Surrogate-model predictions

| Formula | Symmetry | Case | Method | Remark | Result |
|---|---|---|---|---|---|
| 3C-SiC | F4̄3m, #216 | vacancy-mediated Bi diffusion on the C sublattice, 2- charge state | ML-estimated hybrid DFT (HSE06) | - | migration barrier 5.19 eV |
| monoclinic ZrO2 | P21/c | Mg on Zr's site next to Na on Zr's site | estimated hybrid DFT (HSE06) | shallow levels aren't counted | transition level above valence band (-1/-3) 1.64 eV |
| polar orthorhombic HfO₂ | Pca2₁, #29 | N–Cu defect pair (N_O–Cuᵢ) | ML-predicted hybrid DFT (HSE06) | - | binding energy (positive if they attract) (between neutral defects) 3.98 eV |
| wurtzite AlN | P6₃mc, #186 | Li–P defect pair (Li_Al–P_Al) | ML-estimated hybrid DFT (HSE06) | shallow levels aren't counted | transition level above valence band (+2/+1) 0.24 eV |
| diamond-cubic Si | Fd3̄m, #227 | vacancy-mediated Cr diffusion on the Si sublattice, 1+ charge state | ML-estimated hybrid DFT (HSE06) | - | migration barrier 1.6 eV |